orthorhombic SnO2 (tin dioxide) (space group Pbcn), Li_i | ML-hybrid DFT (HSE06) (remark: further charges may be stable) | transition level below conduction band (+1/0) 0.00 eV
monoclinic LaMg7W8N17 (space group P21/c), W_i | ML-hybrid DFT (HSE06) (remark: further charges may be stable) | transition level below conduction band (+1/0) 0.59 eV
monoclinic InAl2P3 (space group Cc), Si_Al | ML-r2SCAN with HSE06 band edges (remark: further charges may be stable) | transition level below conduction band (+1/0) 0.05 eV
hexagonal WMoSe2S2 (space group P-6m2), Re_Mo | ML-r2SCAN+rVV10 with HSE06 band edges (remark: further charges may be stable) | transition level below conduction band (+1/0) 0.17 eV
orthorhombic K2LiInAs2 (space group Cmce), Ba_K | ML-hybrid DFT (HSE06) (remark: further charges may be stable) | transition level below conduction band (+1/0) 0.00 eV
maricite-type AgMgVO4, Sr_Ag | ML-hybrid DFT (HSE06) (remark: further charges may be stable) | transition level below conduction band (+1/0) 1.05 eV
TeS2 (space group P21212), interstitial S | ML-r2SCAN+rVV10 with HSE06 band edges (remark: further charges may be stable) | transition level below conduction band (+1/0) 1.55 eV
zinc-blende calcium telluride, La_Ca | ML-hybrid DFT (HSE06) (remark: further charges may be stable) | transition level below conduction band (+1/0) 0.65 eV
cubic HfS2 (hafnium disulfide) (space group Fd-3m), vanadium-for-Hf substitution | ML-r2SCAN with HSE06 band edges (remark: further charges may be stable) | transition level below conduction band (+1/0) 1.03 eV
orthorhombic SrAsO2(SO3)F (space group Pbca), Cl_O | ML-hybrid DFT (HSE06) (remark: further charges may be stable) | transition level below conduction band (+1/0) 3.10 eV
monoclinic BaZn2(AsO4)2 (space group P21/c), K_Ba | ML-DD-RSH-CAM (remark: further charges may be stable) | transition level below conduction band (+1/0) 5.38 eV
tetragonal SiO2 (silica) (space group I-42d), N_O | ML-DD-RSH-CAM (remark: further charges may be stable) | transition level below conduction band (+1/0) 7.31 eV
cubic BaRaS2 (space group Fm-3m), Cl_S | ML-r2SCAN+rVV10 with HSE06 band edges (remark: further charges may be stable) | transition level below conduction band (+1/0) 0.01 eV
NaAlSe2 (space group I-42d), interstitial Se | ML-hybrid DFT (HSE06) (remark: further charges may be stable) | transition level below conduction band (+1/0) 3.15 eV
hexagonal Si (silicon) (space group P63/mmc), As_Si | ML-r2SCAN with HSE06 band edges (remark: further charges may be stable) | transition level below conduction band (+1/0) 0.04 eV
monoclinic SrCd2(AsO4)2 (space group P21/c), N_O | ML-DD-RSH-CAM (remark: further charges may be stable) | transition level below conduction band (+1/0) 3.60 eV